ML-r2SCAN, against HSE06's band edges predicts that a Li interstitial defect (Liᵢ) in strontium orthosilicate (I4/mmm, #139) has a defect's deepest level, from the nearer band edge of 0.49 eV. ML-r2SCAN meta-GGA predicts that La5 Pd1 Zn4 (P4/mmm, #123) has a resistivity times mean free path along best axis of 13.7 ×10⁻¹⁶ Ω m². ML-r2SCAN+rVV10 shifted to the HSE06 gap predicts that C₁₅H₁₇FN₂O₅ (P2₁, #4) has a refractive index at 589 nm (along c) of 1.71. ML-r2SCAN meta-GGA predicts that Au3 Ni3 Sc2 (Pmmm, #47) has an elastic constant (C66) of 71.6 GPa. ML-r2SCAN+rVV10 gives Ta (110) on MgGa₂O₄ (001) (remark: this method failed a lab check) a contact angle of 116 degrees. ML-r2SCAN shifted to the HSE06 gap predicts that Sr3BaIrO6 (C2/c) has a birefringence at 589 nm of 0.49. ML-r2SCAN+rVV10 gives C8 Fe1 N18 O2 (C2/m, #12) an elastic constant (C44) of 8.6 GPa. ML-r2SCAN meta-GGA predicts that Ag1 Al8 Na3 O36 Rb4 Sb8 (P2₁, #4) (calculated at 300 K) has a lattice thermal diffusivity of 0.74 mm²/s. ML-r2SCAN meta-GGA gives Hf4 N8 Ti3 Zr9 (P1, #1) (remark: probably metallic, and in good metals electrons carry most of the heat) a minimum lattice thermal conductivity of 1.23 W/(m K). ML-r2SCAN meta-GGA predicts that Nb1 P3 Pd3 Se1 V4 (P2₁/m, #11) has a mean phonon frequency of 216 cm-1. ML-r2SCAN+rVV10 and r2SCAN predicts that Zn4As2S (I-42d) has a largest longitudinal e of 0.18 C/m². ML-r2SCAN+rVV10 gives As3 Ga4 Ge1 K1 (Cmc2₁, #36) an electron mass (along c) of 0.151 m_e. ML-r2SCAN+U predicts that copper(II) nitrate (P2₁, #4) has a lead of parallel spins over the best other order of -4 meV per magnetic atom. ML-r2SCAN meta-GGA gives B5 Ba8 H1 N10 (Imma, #74) a longitudinal sound speed of 4.25 km/s. ML-r2SCAN+rVV10 predicts that Au3 Sn4 Ta6 Te8 (I4, #79) has a colour CIELAB (L*) of 73.2. ML-r2SCAN+U+rVV10 gives Fe3 O12 Rh1 Sc2 Te1 (P1, #1) a lead of parallel spins over the best other order of -61 meV per magnetic atom. ML-r2SCAN meta-GGA predicts that Rh6 Zn1 Zr5 (Immm, #71) has a resistivity times mean free path along worst axis of 21.4 ×10⁻¹⁶ Ω m². ML-r2SCAN with spin–orbit coupling gives As1 Cd2 K3 O6 (C2/m, #12) a conduction spin splitting coefficient α of 0.0000 eV Å. ML-r2SCAN+U shifted to the HSE06 gap predicts that AgSnHF6 (P1) has a predicted onset above band gap of 0.499 eV. ML-r2SCAN meta-GGA gives La1 O6 Pt1 Sb1 (P312, #149) a highest longitudinal phonon frequency at gamma of 687 cm-1. ML-r2SCAN meta-GGA gives Ca6Ti6Fe5Ag (P2/m) a rms Fermi velocity of 2.21 ×10⁵ m/s. ML-r2SCAN+rVV10 with HSE06 band edges gives the CaF₂ (111)/AlInP₂ (100) [zincblende (110)] heterojunction a conduction offset (film less substrate) of 1.82 eV. ML-r2SCAN meta-GGA gives monoclinic barium magnesium disilicate a minimum lattice thermal conductivity of 1.05 W/(m K). ML-r2SCAN+U gives Mn2 Nb2 O8 Sr1 (P3̄m1, #164) an electron mass (in the ab plane) of 1.33 m_e. ML-r2SCAN meta-GGA gives Dy2 P5 Rh3 (Cmc2₁, #36) a lowest plasma frequency of 1.00 eV. ML-r2SCAN meta-GGA gives Zr2NiIr3Si4 (C2/m) an interband ε2 (0.75 eV) of 35.8. ML-r2SCAN meta-GGA gives Cl1 H2 Lu1 O2 (P2₁/m, #11) a refractive index of 1.84. ML-r2SCAN meta-GGA gives Cr2 Mn1 S6 Sr1 (Cm, #8) (calculated at 300 K) a median free path (heat carriers) of 15.6 nm. ML-r2SCAN+U and HSE06 predicts that YNMO (R3, #146) has a refractive index of 2.28. ML-r2SCAN meta-GGA predicts that Mg1 Ni2 Pt1 (Cmmm, #65) has a cohesive energy with spin-orbit coupling of 4.33 eV/atom. ML-r2SCAN+rVV10 predicts that NiSi (111) on AgCl (100) has an interface dipole of -0.43 eV. ML-r2SCAN meta-GGA predicts that Au3TiTe4 (P-43m) has an interband ε2 (2 eV) of 10.0.